amorphous 80.2SrO-19.8La2O3 (mol%) | ML-r2SCAN+rVV10 (remark: a learned potential made the glass) | Young's modulus: 56 GPa
MnO6RhSr in P2 | ML-HSE | estimated band gap: 1.23 eV
1L-GaTe contacted by lead(100) | ML-r2SCAN+rVV10 with HSE06 band edges (remark: this method failed a lab check) | electron barrier: 0.49 eV
O4SnSr2 in P-62m, at 300 K | ML-r²SCAN | isotopically pure lattice thermal conductivity: 3.4 W/(m K)
cubic zinc selenide (100) on top of cubic magnesium aluminate (100) | ML-r2SCAN+rVV10 with HSE06 band edges | valence offset (film less substrate): 3.05 eV
O6ScSiTa in P4_2nm | ML-HSE | electronic permittivity: 4.21
Al0.125Ga0.875As0.5625Sb0.4375/Al0.25Ga0.75P0.25Sb0.75 interface on a (001) GaAs substrate | ML-HSE06 + spin-orbit coupling (remark: this method failed a lab check) | electron barrier from the first layer into the second: -0.06 eV
LaSi5 in C2/m | ML-r²SCAN | plasma frequency: 3.99 eV
Ge14Hf2LiP2Zn2 in F-43m | ML-r²SCAN | bulk modulus: 75 GPa
Gd3Si5 on c-BN(001) | ML-r2SCAN with HSE06 band edges (remark: this method failed a lab check; 4f levels left out) | electron barrier: 3.37 eV
a-Ba0.66Li0.34O0.505N0.217 | ML-r2SCAN+rVV10 (remark: a learned potential made the glass) | Young's modulus: 35.8 GPa
In0.1875Al0.375Ga0.4375P/Zn0.875Cd0.125S0.625Te0.375 interface on a (001) AlAs0.6875Sb0.3125 substrate | ML-HSE06 + spin-orbit coupling (remark: this method failed a lab check) | hole barrier from the first layer into the second: 0.05 eV
cubic aluminum arsenide (110)/tetragonal pentamolybdenum trisilicide (110) interface | ML-r2SCAN+rVV10 (remark: this method failed a lab check) | work of separation: 2.31 J/m²
AuIr4La2Sn3 in P-4m2 | ML-r²SCAN | shear modulus: 31.2 GPa
amorphous SiMgScOxNy (Si:Mg:Sc = 75:16:9, O:N = 90:10) | an ML model of a learned potential | density: 2.53 g/cm³
Ga2InTe2 in C2/m | ML-PBEsol + spin-orbit coupling | resistivity at 300 K: 51 μΩ cm
dititanium nitride (101)–rhodium(111) interface | ML-r2SCAN+rVV10 (remark: this method failed a lab check) | work of separation: 4.29 J/m²
BaNiIrCu in R3m | ML-r²SCAN | bulk modulus: 85 GPa
Gd7TmMo12O48 in Cm, V on Tm's site | ML-r2SCAN with HSE06 band edges (remark: further charges may be stable; 4f levels left out) | transition level above valence band (+1/0): 2.44 eV
F7K3Zn2 in I4/mmm | ML-r²SCAN | electron effective mass: 0.54 m_e
Y2Rh2Au in P4/mbm | ML-r²SCAN | bulk modulus: 116 GPa
Ga0.6875In0.3125As/Ga0.5625In0.4375As interface on a (001) In0.25Ga0.75As substrate | ML-HSE06 + spin-orbit coupling (remark: this method failed a lab check) | hole barrier from the first layer into the second: -0.03 eV
Ba8Ga3Ge13RhSn9 in R-3m | ML-r²SCAN | estimated band gap: 0.00 eV
Cl3FK4 in P2/c | ML-r2SCAN+rVV10 | hole mass: 5.3 m_e